crystal, space group, system, functional, result
Ba4Se3S, Pmmm, at 300 K, ML-r²SCAN+rVV10, lattice contribution to thermal conductivity in the isotopically pure limit 5.5 W/m·K
monoclinic Ga₂Na₂SeS₂, #12, -, ML-r2SCAN, mean κ_lat at 300 K with no phonon–isotope scattering (r2SCAN phonon BTE) 2.63 W/m·K
YAsO4, I41/a, -, ML-r2SCAN, mean κ_lat at 300 K with no phonon–isotope scattering (r2SCAN phonon BTE) 11.1 W/m·K
hexagonal Pt₂NaSe₃, #186, -, ML-r2SCAN, mean κ_lat at 300 K with no phonon–isotope scattering (r2SCAN phonon BTE) 2.80 W/m·K
GeOs2SiS4, P1, at 300 K, ML-r2SCAN, lattice contribution to thermal conductivity in the isotopically pure limit 17.0 W/m·K
La3AlO6, Cmc21, -, ML-r2SCAN, mean κ_lat at 300 K with no phonon–isotope scattering (r2SCAN phonon BTE) 3.09 W/m·K
triclinic Mg₃Ca₆Sr₆Sb₂P₈, #2, at a temperature of 300 K, ML-r²SCAN+rVV10, lattice contribution to thermal conductivity in the isotopically pure limit 1.84 W/m·K
orthorhombic Mn₃Rb₂O₄, #72, -, ML-r2SCAN, mean κ_lat at 300 K with no phonon–isotope scattering (r2SCAN phonon BTE) 2.22 W/m·K
monoclinic ZnLuCsSe₃, #4, -, ML-r²SCAN+rVV10, mean κ_lat at 300 K with no phonon–isotope scattering (r2SCAN phonon BTE) 1.23 W/m·K
Na4YSbO6, P-42m, at 300 K, ML-r2SCAN, lattice contribution to thermal conductivity in the isotopically pure limit 3.8 W/m·K
orthorhombic SnCaTeO₆, #33, -, ML-r2SCAN, mean κ_lat at 300 K with no phonon–isotope scattering (r2SCAN phonon BTE) 8.5 W/m·K
HfZrRh2Bi2, Pm, -, ML-r2SCAN, mean κ_lat at 300 K with no phonon–isotope scattering (r2SCAN phonon BTE) 9.1 W/m·K